# A fitted model's guesses for known or invented materials (not calculations)

- Pd$_2$Mg$_4$P$_3$ (C2/m): ML-DFT (r2SCAN) single-crystal elastic constant C12 62 GPa
- BiNiSr (Pnma): ML-r2SCAN+rVV10 single-crystal elastic constant C12 30 GPa
- AlCu$_3$Sc$_4$ (P4/mmm): ML-DFT (r2SCAN) single-crystal elastic constant C12 68 GPa
- Au$_9$Rh$_5$Ag$_4$Tl (Pmma): ML-DFT (r2SCAN) single-crystal elastic constant C12 130 GPa
- PrCuPb (P63/mmc): ML-DFT (r2SCAN) single-crystal elastic constant C12 53 GPa
- C$_7$H$_{13}$Cl$_2$N$_3$O$_2$ (P2$_1$): ML-r2SCAN+rVV10 single-crystal elastic constant C12 12 GPa
- LaMgTa₆C₄ (C2/m): ML-DFT (r2SCAN) single-crystal elastic constant C12 93 GPa
- Ca2NiGe2Si (Fmmm): ML-DFT (r2SCAN) single-crystal elastic constant C12 25 GPa
- Cr$_2$MgAg$_2$O$_8$ (Amm2): ML-DFT (r2SCAN) single-crystal elastic constant C12 51 GPa
- Mg$_5$YLa$_2$ (I4/mmm): ML-DFT (r2SCAN) single-crystal elastic constant C12 20 GPa
- LiN$_4$H$_{10}$S$_2$O$_8$ (P-1): ML-r2SCAN+U+rVV10 single-crystal elastic constant C12 24 GPa
- PdNiYb (P-62m): ML-DFT (r2SCAN) single-crystal elastic constant C12 89 GPa
- Al$_2$La$_6$SiSe$_{14}$ (P3): ML-r2SCAN+rVV10 single-crystal elastic constant C12 34 GPa
- Si$_9$H$_{11}$FN$_2$O$_3$ (P-1): ML-r2SCAN+rVV10 single-crystal elastic constant C12 9 GPa
- Sn$_2$ZnY (P2$_1$/m): ML-DFT (r2SCAN) single-crystal elastic constant C12 50 GPa
- In$_7$Sc$_3$ (C2/m): ML-DFT (r2SCAN) single-crystal elastic constant C12 46 GPa